Rough figures, taken from calculations and perturbed at random

Vac_O-Cl_O in monoclinic zirconium oxide (P21/c, #14) was studied in approximate HSE06, where its pair binding energy (Cl_O^0 + Vac_O^0 → (Cl_O-Vac_O)^0, energy cost of separating the pair) equals 0.35 eV.
Within approximate HSE06, Vac_P-O_P in indium(III) phosphide (InP) (remark: the host may rearrange around O_P–v_P(0)) is found to have a pair binding energy (neutral defects, energy cost of separating the pair) of 0.75 eV.
Within approximate HSE06, interstitial N next to interstitial N in monoclinic HfO2 (P21/c) is found to have a charge-state transition level (-1/0) under the CBM of 1.85 eV.
Within approximate HSE06, N_O-F_O in magnesia (MgO) (remark: F_O–N_O(+4) may not be converged) is found to have a pair binding energy (F_O^+1 + N_O^+3 → (F_O-N_O)^+4, energy cost of separating the pair) of -0.65 eV.
Sr on Hf's site next to W on Hf's site in HfZrO4 (Pc) (an ordered alloy) was studied in approximate HSE06, where its pair binding energy (Sr_Hf^-2 + W_Hf^-1 → (Sr_Hf-W_Hf)^-3, energy cost of separating the pair) equals -0.37 eV.
H_i-Vac_O in α-quartz silicon dioxide was studied in approximate HSE06, where its pair binding energy (neutral defects, energy cost of separating the pair) equals 1.46 eV.
Within approximate HSE06, bromine interstitial migration in gallium(III) phosphide (GaP) (1- charge state) (remark: The lowest form's or the saddle's largest moves, in the smaller cell and then in HSE06, add up to over 0.8 Å, so HSE06's value is less sure) is found to have a three-dimensional migration energy of 1.32 eV.
Ga on In's site in bixbyite In2O3 (Ia-3) was studied in approximate HSE06, where its charge-state transition level (0/+1) referenced to the VBM equals 0.18 eV.
Within approximate HSE06, Cu_i-In_Si in silicon (Si) is found to have a pair binding energy (E_F = E_v + E_g/2, energy cost of separating the pair) of 0.21 eV.
N_O-F_O in alpha-quartz germanium oxide (P3121, #152) was studied in approximate HSE06 (remark: F_O–N_O(0) has rearranged away from the named sites; at or just beyond a band edge in HSE06), where its charge-state transition level (-2/0) referenced to the VBM equals 5.58 eV.
P_C-N_C in cubic diamond (carbon) was studied in approximate HSE06, where its pair binding energy (N_C^0 + P_C^+1 → (N_C-P_C)^+1, energy cost of separating the pair) equals 0.35 eV.
Sb_Ge-N_Ge in germanium (Ge) was studied in approximate HSE06, where its pair binding energy (n-type limit, E_F = E_c, energy cost of separating the pair) equals 0.68 eV.
Mg on Ga's site next to Zn on Ga's site in zinc-blende GaAs (F-43m) was studied in approximate HSE06 (remark: Mg_Ga–Zn_Ga(-1) may not be converged), where its pair binding energy (p-type limit, E_F = E_v, energy cost of separating the pair) equals -0.16 eV.
Within approximate HSE06, N_i-As_Si in 4H-silicon carbide (P63mc, #186) (remark: N_i can rearrange into a lower defect) is found to have a pair binding energy (neutral defects, energy cost of separating the pair) of 2.07 eV.
Boron interstitial migration in molybdenum(IV) sulfide (MoS2) (P63/mmc, #194) (bulk 2H, 1+ charge state) was studied in approximate r2SCAN, where its migration barrier within the (0 0 1) plane equals 0.81 eV.
Within approximate r2SCAN, manganese interstitial migration in aluminum arsenide (AlAs) (2+ charge state, unpaired electrons: 5) is found to have a three-dimensional migration energy of 0.46 eV.
Zn_Ga-S_N in gallium(III) nitride (GaN) was studied in approximate HSE06, where its pair binding energy (S_N^+1 + Zn_Ga^-1 → (S_N-Zn_Ga)^0, energy cost of separating the pair) equals 0.69 eV.
Within approximate HSE06, Si_Ga-Si_Ga in monoclinic gallia is found to have a pair binding energy (neutral defects, energy cost of separating the pair) of -0.33 eV.
F on O's site next to a vacancy of O in cubic Y2O3 (Ia-3) was studied in approximate HSE06, where its charge-state transition level (+2/+3) referenced to the VBM equals 2.67 eV.
Y on Al's site next to Y on Al's site in wurtzite AlN (P63mc) was studied in approximate HSE06, where its charge-state transition level (0/+1) referenced to the VBM equals 0.2 eV.
Within approximate HSE06, Vac_Ga in CuAu-I ordered InGaAs2 (modeled as an ordered alloy) (remark: v_Ga can rearrange into a lower defect) is found to have a charge-state transition level (-2/-1) referenced to the VBM of 1 eV.
Vac_N-Mg_B in boron nitride (BN) (F-43m, #216) was studied in approximate HSE06 (remark: v_N can rearrange into a lower defect), where its pair binding energy (Mg_B^-1 + Vac_N^+1 → (Mg_B-Vac_N)^0, energy cost of separating the pair) equals 2.77 eV.
Hf_Al-C_O in α-aluminium oxide was studied in approximate HSE06 (remark: C_O–Hf_Al(+4) may not be converged; the host may rearrange around C_O–Hf_Al(+4)), where its charge-state transition level (+3/+4) referenced to the VBM equals 1.47 eV.
Within approximate HSE06, Vac_O-Hf_Al in rhombohedral lanthanum aluminum oxide is found to have a pair binding energy (Hf_Al^+1 + Vac_O^0 → (Hf_Al-Vac_O)^+1, energy cost of separating the pair) of -0.02 eV.
Al on Si's site next to Ge on Si's site in β-Si3N4 (P63/m) was studied in approximate HSE06 (remark: Al_Si–Ge_Si(-3) has rearranged away from the named sites; some electrons of Al_Si–Ge_Si(-3) may be the host's own), where its pair binding energy (Al_Si^-1 + Ge_Si^-2 → (Al_Si-Ge_Si)^-3, energy cost of separating the pair) equals -0.54 eV.
Vacancy-assisted diffusion of substitutional scandium on tin sites in stannic oxide (SnO2) (P42/mnm, #136) (rutile, 5- charge state) was studied in approximate r2SCAN (remark: r2SCAN's barrier changed by -0.33 eV from the smaller supercell to the larger, so it may not be converged in the cell's size; The guest and the vacancy have formal charges of one sign, so they may repel, and be kept together only by the definition), where its three-dimensional migration energy equals 2.52 eV.